Output of a DFT surrogate (not calculations):

- Ba2GaO6Sm (Fm-3m, cubic): ML-r²SCAN unscreened plasma frequency 2.47 eV
- Co5Pd8Re2 (I4/m, tetragonal): ML-r²SCAN unscreened plasma frequency 3.10 eV
- CoCuGaU (P-3m1, trigonal): ML-r²SCAN unscreened plasma frequency 2.54 eV
- Cu4Pt3 (I-43d): ML-r²SCAN unscreened plasma frequency 4.98 eV
- PtSi2Zr2 (Immm, orthorhombic): ML-r²SCAN unscreened plasma frequency 3.43 eV
- B2Co3Mn (P4/mbm, tetragonal): ML-r²SCAN unscreened plasma frequency 3.53 eV
- Hf2AlSi3 (Amm2): ML-r²SCAN unscreened plasma frequency 3.84 eV
- CuMgSe2 (P3m1, trigonal): ML-r²SCAN unscreened plasma frequency 2.95 eV
- Ca2IrPd3Si4 (P-4m2, tetragonal): ML-r²SCAN unscreened plasma frequency 4.50 eV
- Fe2V3 (P4/mmm, tetragonal): ML-r²SCAN unscreened plasma frequency 4.19 eV
- Cu4MgNi2Sr4 (C222, orthorhombic): ML-r²SCAN unscreened plasma frequency 2.93 eV
- PdSiTa4 (Cmmm, orthorhombic): ML-r²SCAN unscreened plasma frequency 3.98 eV
- InSSbSn (R3m, rhombohedral): ML-r2SCAN+rVV10 unscreened plasma frequency 1.09 eV
- C2FePa (P4/nmm, tetragonal): ML-r²SCAN unscreened plasma frequency 2.45 eV
- Ca8La2Pb18Zn13 (Cmcm, orthorhombic): ML-r²SCAN unscreened plasma frequency 2.65 eV
- HfSbSeSi4TiZr (Cmcm, orthorhombic): ML-r²SCAN unscreened plasma frequency 3.16 eV
- BaSrGa4Si4 (Cmmm): ML-r²SCAN unscreened plasma frequency 3.67 eV
- CoFeHf4 (I422, tetragonal): ML-r²SCAN unscreened plasma frequency 2.40 eV
- Ba2Bi2CoNTa4 (P1, triclinic): ML-r²SCAN unscreened plasma frequency 1.85 eV
- Ca4Ce3Ge4 (Immm, orthorhombic): ML-r²SCAN unscreened plasma frequency 1.08 eV
- LaMgTi (P4/mmm, tetragonal): ML-r²SCAN unscreened plasma frequency 2.69 eV
- Ga5Rh6V (Cmmm, orthorhombic): ML-r²SCAN unscreened plasma frequency 2.79 eV
- LaMg6Zr2Ti5Zn2Si2 (Pmmn): ML-r²SCAN unscreened plasma frequency 1.97 eV
- MnRh4Sn6 (I-42m, tetragonal): ML-r²SCAN unscreened plasma frequency 2.70 eV
- AgAlAu4Zn2 (P4/mmm, tetragonal): ML-r2SCAN+rVV10 unscreened plasma frequency 8.37 eV
- GaNi15Ti4 (P4/mmm, tetragonal): ML-r²SCAN unscreened plasma frequency 2.08 eV
- Br39Ca6Cs6In16 (Ima2, orthorhombic): ML-r2SCAN+rVV10, from the Fermi surface mean intraband plasma frequency 0.76 eV
- Ca2ZnAl3 (Cm): ML-r²SCAN unscreened plasma frequency 3.72 eV
- Ag2Cu4La8Ru3Y6 (P-1, triclinic): ML-r²SCAN unscreened plasma frequency 1.80 eV
- NdAuAg2 (Cmcm): ML-r²SCAN unscreened plasma frequency 3.96 eV
- Mg4Ni4Sr3 (I-43m, cubic): ML-r²SCAN unscreened plasma frequency 2.79 eV
- PtGaSb4 (P21/c): ML-r²SCAN unscreened plasma frequency 3.27 eV